Estimates for ideal, clean interfaces

W₅Si₃(110) (I4/mcm)/Al(110) (Fm3̄m) junction by estimated r2SCAN+rVV10 -> ideal work of separation 3.29 J m-2
BAs(110) (F4̄3m)/CuInO₂(112̄0) (R3̄m) junction by estimated r2SCAN+rVV10 -> ideal work of separation 2.09 J m-2
Al(111) (Fm3̄m)/Hf₂S(101̄0) (P6₃/mmc) junction by estimated r2SCAN+rVV10 -> ideal work of separation 2.06 J m-2
BiFeO₃(112̄0) (R3c)/CaZrO₃(100) (Pnma) junction by estimated r2SCAN+rVV10 -> ideal work of separation 2.81 J m-2
CuAl(112̄) (C2/m)/RuAl(100) (Pm3̄m) junction by estimated r2SCAN+rVV10 -> ideal work of separation 5.24 J m-2
P63/mmc LiO(11-20) on P31c Si3N4(10-10) by estimated r2SCAN+rVV10 -> ideal work of separation 2.92 J m-2
ScGe₂(010) (Cmcm)/Hf₅Te₄(110) (I4/m) junction by estimated r2SCAN+rVV10 -> ideal work of separation 1.61 J m-2
Ca₃PN(110) (Pm3̄m)/Sc₂Te₃(001) (Fddd) junction by estimated r2SCAN+rVV10 -> ideal work of separation 1.25 J m-2
Fm-3m ZrB12(111) on Fm-3m YB12(111) by estimated r2SCAN+rVV10 -> ideal work of separation 5.56 J m-2
Pt(001) on BaO(110) (rock salt structure) by estimated r2SCAN+rVV10 (remark: this method failed a lab check: a work of adhesion's change between two substrates) -> ideal work of separation 1.62 J m-2
Ti₂InN(0001) (P6₃/mmc)/CoSn(101̄0) (P6/mmm) junction by estimated r2SCAN+rVV10 -> ideal work of separation 4.29 J m-2
BP(110) (F4̄3m)/TmNiSb(110) (F4̄3m) junction by estimated r2SCAN+rVV10 -> ideal work of separation 2.25 J m-2
CaCd₂As₂(0001) (P3̄m1)/CaPdF₆(112̄0) (R3̄) junction by estimated r2SCAN+rVV10 -> ideal work of separation 1.39 J m-2
Pb(001)/Ta-terminated tungsten carbide-structured TaN(0001) by estimated r2SCAN+rVV10 (remark: this method has passed no lab check, and failed one on pairs that react) -> ideal work of separation 2.68 J m-2
Co(0001)/Ti-terminated Ti₃AlC₂(0001) by estimated r2SCAN+rVV10 (remark: this method has passed no lab check, and failed one on pairs that react) -> ideal work of separation 4.84 J m-2
PdCoO₂(011̄2) (R3̄m)/SrCN₂(112̄0) (R3̄m) junction by estimated r2SCAN+rVV10 (remark: this method failed a lab check: work of separation) -> ideal work of separation 1.42 J m-2
Fd-3m Ca2Ta2O7(110) on Fd-3m Gd2Sn2O7(110) by estimated r2SCAN+rVV10 -> ideal work of separation 1.38 J m-2
SnSe₂(0001) (P3̄m1)/Ca₂GeO₄(100) (Pnma) junction by estimated r2SCAN+rVV10 -> ideal work of separation 0.39 J m-2
Pm-3m LuMg(110) on I41/amd TiO2(101) by estimated r2SCAN+rVV10 (remark: this method failed a lab check: work of separation) -> ideal work of separation 2.54 J m-2
HgIn(101̄4) (R3̄m)/ZnSiN₂(100) (Pna2₁) junction by estimated r2SCAN+rVV10 (remark: this method failed a lab check: work of separation) -> ideal work of separation 1.4 J m-2
PdHg(101) (P4/mmm)/TaNi₂(001) (I4/mmm) junction by estimated r2SCAN+rVV10 -> ideal work of separation 3.18 J m-2
P6/mmm ThNi2(10-10) on P63/mcm Hf5Si3(10-10) by estimated r2SCAN+rVV10 -> ideal work of separation 4.84 J m-2
Cr₂AlC(0001) (P6₃/mmc)/Nb₂O₅(100) (C2/c) junction by estimated r2SCAN+rVV10 (remark: this method failed a lab check: work of separation) -> ideal work of separation 2.64 J m-2
YGe₃(010) (Cmcm)/K₂Te(110) (Fm3̄m) junction by estimated r2SCAN+rVV10 (remark: this method failed a lab check: work of separation) -> ideal work of separation 0.45 J m-2
BaSnO₃(100) (Pm3̄m)/LaYO₃(001) (Pnma) junction by estimated r2SCAN+rVV10 -> ideal work of separation 1.88 J m-2
Fm-3m Ag(110) on Pca21 PtGeSe(010) by estimated r2SCAN+rVV10 (remark: this method failed a lab check: work of separation) -> ideal work of separation 1.32 J m-2
Ti₂GaN(0001) (P6₃/mmc)/Pd₇Se₄(100) (P2₁2₁2) junction by estimated r2SCAN+rVV10 -> ideal work of separation 4.23 J m-2
CoPt(100) (P4/mmm)/Nb₄O₅(100) (P4₂/nmc) junction by estimated r2SCAN+rVV10 -> ideal work of separation 3.65 J m-2
In(101)/V-terminated V₃Si(111) by estimated r2SCAN+rVV10 (remark: this method has passed no lab check, and failed one on pairs that react) -> ideal work of separation 2.89 J m-2
InS(010) (Pnnm)/AgInSe₂(110) (I4̄2d) junction by estimated r2SCAN+rVV10 -> ideal work of separation 0.62 J m-2
ThP(100) (Fm3̄m)/IrGe(011) (Pnma) junction by estimated r2SCAN+rVV10 -> ideal work of separation 1.98 J m-2
Pd(001)/TaSi₂(0001) by estimated r2SCAN+rVV10 (remark: this method has passed no lab check, and failed one on pairs that react) -> ideal work of separation 4.62 J m-2